| compound | space group | functional | remark | highest Γ-point phonon frequency [cm⁻¹] |
|---|---|---|---|---|
| IrMg$_2$O$_8$Os$_2$ | F222 | ML-r2SCAN | without LO-TO splitting | 739 |
| AgF$_6$Ta | C222 | ML-r2SCAN | without LO-TO splitting | 697 |
| Li13Sn3NiS16 | P-43n | ML-r2SCAN | without LO-TO splitting | 440 |
| O$_{27}$ScSr$_{26}$ | Fm$\bar{3}$m | ML-r2SCAN | without LO-TO splitting | 464 |